Machine-learning estimates, not calculations

HfZrO4 [Pc], Sr on Hf's site next to Sr on Zr's site, an ordered alloy
functional: estimated HSE06
remark: shallow levels aren't counted
trap level Et − Ev (-2/-4): 1.72 eV

zinc-blende carborundum, carbon–bismuth complex (C_Si–Bi_C)
functional: surrogate HSE06
pairing energy for Bi_C^•• + C_Si^× → (Bi_C-C_Si)^•• (energy cost of separating the pair): 1.87 eV

α-Al2O3 [R-3c], Fe on Al's site next to a vacancy of O
functional: ML-HSE06
pairing energy for Fe_Al^• + V_O^•• → (Fe_Al-V_O)^••• (energy cost of separating the pair): -0.53 eV

sphalerite zinc monoselenide, hydrogen–yttrium complex (H_i–Y_Zn)
functional: surrogate HSE06
pairing energy for neutral pair from neutral constituents (energy cost of separating the pair): 2.05 eV

zinc-blende gallium(III) antimonide, germanium–beryllium complex (Ge_Ga–Be_Ga)
functional: surrogate HSE06
pairing energy for Be_Ga′ + Ge_Ga^• → (Be_Ga-Ge_Ga)^× (energy cost of separating the pair): 0.21 eV

GaN [P63mc], W migration by the vacancy mechanism, wurtzite, on Ga's site, paired with a vacancy of Ga, charge -3
functional: ML-estimated r2SCAN
migration barrier: 2.56 eV

InGaZnO4 [P2/m], Ba on Zn's site next to Mg on Zn's site, an ordered alloy
functional: ML-predicted HSE06
pairing energy for Ba_Zn^• + Mg_Zn^× → (Ba_Zn-Mg_Zn)^• (energy cost of separating the pair): 0.13 eV

quartz (silicon(IV) oxide) [P3_221], oxygen–magnesium complex (O_i–Mg_Si)
functional: ML-estimated HSE06
remark: shallow levels aren't counted
trap depth Ec − Et (-1/-2): 3.38 eV

cubic Y2O3 [Ia-3], Zr on Y's site next to interstitial Y
functional: ML-estimated HSE06
pairing energy for Zr_Y′ + Y_i′ → (Zr_Y-Y_i)′′ (energy cost of separating the pair): 0.95 eV

diamond cubic Si [Fd-3m], Pt on Si's site next to interstitial Ni
functional: estimated HSE06
remark: shallow levels aren't counted
donor ionization energy (+1/0): 0.89 eV

GeO2 [P42/mnm], La migration by the interstitial mechanism, rutile, charge +3
functional: surrogate HSE06
migration barrier: 1.89 eV

monoclinic hafnium(IV) oxide [P2_1/c], oxygen–boron complex (O_i–B_Hf)
functional: surrogate HSE06
remark: shallow levels aren't counted
trap level Et − Ev (+2/+1): 0.55 eV

2H-aluminium nitride, nitrogen–manganese complex (N_i–Mn_i)
functional: ML-estimated HSE06
pairing energy for Mn_i^× + N_i′ → (Mn_i-N_i)′ (energy cost of separating the pair): 1.16 eV

tetragonal strontium titanium trioxide [I4/mcm], nickel–molybdenum complex (Ni_i–Mo_Sr)
functional: ML-predicted HSE06
pairing energy for n-type limit, EF = Ec (energy cost of separating the pair): 0.95 eV

boron nitride [F-43m], Pt_i diffusion, zinc-blende, net charge 0
functional: ML-predicted r2SCAN
migration barrier: 1.47 eV

zirconium(IV) silicate [I4_1/amd], zinc–carbon complex (Zn_Si–C_O)
functional: ML-estimated HSE06
remark: shallow levels aren't counted
trap level Et − Ev (+4/+3): 1.81 eV

MgO [Fm-3m], Ag migration by the interstitial mechanism, rock-salt, charge 0
functional: estimated r2SCAN
migration barrier: 0.33 eV

zinc-blende InP [F-43m], As on In's site next to Cd on In's site
functional: ML-predicted HSE06
remark: shallow levels aren't counted
trap level Et − Ev (+1/0): 0.9 eV

diamond (carbon), beryllium–sodium complex (Be_i–Na_C)
functional: estimated HSE06
remark: shallow levels aren't counted
trap level Et − Ev (+1/0): 1.16 eV

hafnon (hafnium(IV) silicate), nickel–zinc complex (Ni_i–Zn_Hf)
functional: ML-predicted HSE06
remark: shallow levels aren't counted
acceptor ionization energy (0/-1): 3.47 eV

3C-gallium monophosphide, iron–arsenic complex (Fe_Ga–As_Ga)
functional: estimated HSE06
remark: shallow levels aren't counted
trap level Et − Ev (+1/0): 1.15 eV

rhombohedral perovskite lanthanum aluminium oxide, magnesium–copper complex (Mg_La–Cu_La)
functional: ML-HSE06
pairing energy for Cu_La^• + Mg_La^• → (Cu_La-Mg_La)^•• (energy cost of separating the pair): 0.77 eV

monoclinic zirconium(IV) oxide, tungsten–nitrogen complex (W_Zr–N_O)
functional: surrogate HSE06
pairing energy for EF = Ev + Eg/2 (energy cost of separating the pair): 1.28 eV

2H-tungsten(IV) sulfide, hydrogen–cadmium complex (H_i–Cd_W)
functional: ML-HSE06
pairing energy for Cd_W′′ + H_i^× → (Cd_W-H_i)′′ (energy cost of separating the pair): 1.37 eV

zinc monoxide [P6_3mc], Ti_i diffusion, wurtzite, doubly positive
functional: surrogate r2SCAN
migration barrier: 1.13 eV

metallic silver [Fm-3m], V_Ag-mediated Br_Ag diffusion, fcc
functional: ML-predicted r2SCAN
migration barrier: 0.56 eV

zinc-blende CdTe [F-43m], Al on Cd's site next to Mn on Cd's site
functional: ML-estimated HSE06
pairing energy for p-type limit, EF = Ev (energy cost of separating the pair): -0.11 eV

rutile SnO2 [P42/mnm], Lu on Sn's site next to a vacancy of Sn
functional: ML-estimated HSE06
remark: shallow levels aren't counted
trap depth Ec − Et (0/-1): 1.42 eV

cubic calcium difluoride, beryllium–carbon complex (Be_i–C_Ca)
functional: ML-HSE06
pairing energy for C_Ca′′ + Be_i^× → (C_Ca-Be_i)′′ (energy cost of separating the pair): 4.14 eV

CoSi2 [Fm-3m], O migration by the vacancy mechanism, fluorite-type, on Si's site, paired with a vacancy of Si
functional: surrogate r2SCAN
migration barrier: 2.12 eV

cubic diindium trioxide, copper–beryllium complex (Cu_i–Be_In)
functional: estimated HSE06
pairing energy for Be_In′ + Cu_i^•• → (Be_In-Cu_i)^• (energy cost of separating the pair): 1.92 eV

ZnTe [F-43m], Mg on Zn's site next to Zr on Zn's site
functional: surrogate HSE06
pairing energy for Mg_Zn^× + Zr_Zn^× → (Mg_Zn-Zr_Zn)^× (energy cost of separating the pair): 0.11 eV